Surrogate-model predictions

estimated HSE06 gives P$_{i}$ diffusion in wurtzite BeO [#186] (q = +5) a migration barrier of 3.53 eV. ML-estimated HSE06 gives a H$_{i}$-Mg$_{Zn}$ pair in ZnTe (zinc telluride) an E$_b$ for Mg$_{Zn}^{×}$ + H$_{i}^{•}$ → (Mg$_{Zn}$-H$_{i}$)$^{•}$ (isolated defects minus complex) of 0.17 eV. surrogate r²SCAN gives C$_{i}$ diffusion in InP (indium phosphide) (q = +4) a migration barrier of 1.68 eV. ML-estimated HSE06 gives W migration by the interstitial mechanism in HfO2 [Pca21] (polar orthorhombic, charge 0) a migration barrier of 2.24 eV. ML-predicted HSE06 gives Au$_{i}$ diffusion in bulk 2H-WSe$_2$ [#194] (q = +1) a migration barrier of 0.79 eV. ML-predicted r²SCAN predicts that O$_{i}$ diffusion in GaP (gallium phosphide) (q = -2) has a migration barrier of 1.77 eV. ML-predicted r²SCAN gives Sn$_{i}$ diffusion in rhombohedral LaAlO$_3$ [#167] (q = +2) a migration barrier of 1.53 eV. ML-predicted r²SCAN predicts that diffusion of Ge-site Ga via Ge vacancies in Ge (q = 0) has a migration barrier of 0.92 eV. estimated r²SCAN predicts that Au migration by the interstitial mechanism in ZrO2 [P21/c] (monoclinic, charge +1) has a migration barrier of 2.32 eV. surrogate HSE06 gives Ag on In's site next to Fe on In's site in InGaZnO4 [P2/m] (an ordered alloy) an E$_b$ for Ag$_{In}$′ + Fe$_{In}^{×}$ → (Ag$_{In}$-Fe$_{In}$)′ (isolated defects minus complex) of 0.28 eV. ML-predicted HSE06 predicts that an O$_{i}$-W$_{Ga}$ pair in GaAs (gallium arsenide) has an E$_b$ for neutral defects (isolated defects minus complex) of 0.29 eV. ML-estimated HSE06 predicts that P$_{i}$ diffusion in ZnSe (zinc selenide) (q = +5) has a migration barrier of 2.35 eV. estimated HSE06 gives a S$_{C}$-As$_{C}$ pair in 4H-SiC [#186] an E$_b$ for As$_{C}^{•}$ + S$_{C}^{••}$ → (As$_{C}$-S$_{C}$)$^{•••}$ (isolated defects minus complex) of -0.89 eV. estimated r²SCAN predicts that diffusion of Si-site Nb via Si vacancies in fluorite-type CoSi$_2$ [#225] has a migration barrier of 2.11 eV. ML-predicted HSE06 predicts that a Mn$_{i}$-S$_{O}$ pair in bixbyite In$_2$O$_3$ (remark: shallow levels aren't counted) has a (2+/3+) thermodynamic transition level above the valence band edge of 1.33 eV. estimated HSE06 gives a H$_{i}$-Li$_{B}$ pair in zincblende BN (remark: shallow levels aren't counted) a (0/+) thermodynamic transition level above the valence band edge of 0.2 eV.